Approximate values: calculated results with some random noise added.

Within the approximate HSE approximation, the binding energy E_b ((O_N-S_N)•• formed from O_N• + S_N•, isolated defects minus complex) for O on N's site next to S on N's site in BN (F-43m) takes the value about -0.86 eV.
Next is interstitial H (H_i) diffusion in orthorhombic Si2N2O (Cmc2_1, q = -1), where approximate HSE puts the migration barrier along [0 1 0] at about 0.7 eV.
When the AlGaAs2(100) [zincblende (110)]/hexagonal CdS(11-20) interface is treated with approximate r²SCAN+rVV10 with HSE06 band edges, the conduction band offset E_c(AlGaAs2) − E_c(CdS) is about 0.84 eV.
The value we adopt for the approximate HSE binding energy E_b (neutral pair from neutral constituents, isolated defects minus complex) of Si on Sb's site next to a vacancy of Ga in zinc-blende GaSb (F-43m) (remark: Si_Sb–v_Ga can rearrange into a lower defect) is -0.09 eV.
For the InGaO3(11-20)/Cu2ZnGeSe4(101) interface, the valence band offset E_v(InGaO3) − E_v(Cu2ZnGeSe4) expected from approximate r²SCAN+rVV10 with HSE06 band edges is -2.6 eV.
The approximate HSE number for the binding energy E_b (neutral pair from neutral constituents, isolated defects minus complex) of a N atom occupying an O lattice site neighboring a F interstitial in monoclinic ZrO2 (remark: N_O–F_i(0) can rearrange into a lower defect; N_O–F_i can rearrange into a lower defect; the host may rearrange around F_i(0); F_i can rearrange into a lower defect) is 2.2 eV.
The approximate r²SCAN (Ansatz, unrelaxed, spin orbit: False) result for the segregation energy with respect to a bulk site of In substituting for Ge in plane 2 (site 4, 2 Ge and 2 Si neighbors) at the a-Ti0.33(Si,Ge)0.67/Si0.5Ge0.5 interface, sample 3 is -0.7 eV.
Next is a Mg atom occupying an Al lattice site neighboring a S atom occupying a N lattice site in AlN, where approximate PBE0 puts the binding energy E_b ((Mg_Al-S_N)• formed from Mg_Al× + S_N•, isolated defects minus complex) at 0.20 eV.
For a system consisting of the 2D heterostructure PtS2/PtSe2, the approximate r²SCAN+rVV10 with HSE06 band edges conduction band offset E_c(PtS2) − E_c(PtSe2) is 0.12 eV.
Using approximate dielectric-dependent hybrid with spin–orbit coupling, we find that the conduction band offset E_c(Ba0.5Pb0.5SnO3) − E_c(Ca0.5Pb0.5Zr0.75Ti0.25O3) for the Ca0.5Pb0.5Zr0.75Ti0.25O3/Ba0.5Pb0.5SnO3 heterojunction (substrate: PbHf0.75Sn0.25O3(001)) (remark: this method failed a lab check: barrier for electrons) is -1.23 eV.
Question: For ScOBr on WSi2N4, what is the conduction band offset E_c(ScOBr) − E_c(WSi2N4) in approximate r²SCAN+rVV10 with HSE06 band edges? Answer: about -0.8 eV.
System: an Y atom occupying an Al lattice site in AlN (remark: at or just beyond a band edge in HSE06); functional: approximate PBE0; (0/1−) level's depth below the conduction band minimum: -0.4 eV.
For reference, the approximate r²SCAN partitioning energy (bulk Si0.5Ge0.5 minus bulk Si) for Pb incorporated on Ge or Si sites at the boundary between the Si0.5Ge0.5 layer and the underlying Si(110) (1.19×10¹⁴ atoms/cm²) (remark: the alloy is an ordered stand-in) is 0.11 eV.
Question: For P21 HfZrO4(001) [ferroelectric hafnia (100)] on Ia-3 Lu2O3(100), what is the separation work in approximate r²SCAN+rVV10? Answer: 2.25 J m-2.
In the case of the Al-on-Ga or Al-on-In substitutional defect at the interface of In0.5Ga0.5As on (001) InP (1.43×10¹⁴ atoms/cm²), the partitioning energy (bulk In0.5Ga0.5As minus bulk InP) from approximate HSE is 0.1 eV.
What does approximate r²SCAN with HSE06 band edges give for the electron Schottky barrier of a BeAu contact on AlGaN2(000-1) (remark: this method failed its lab check)? 2.05 eV.
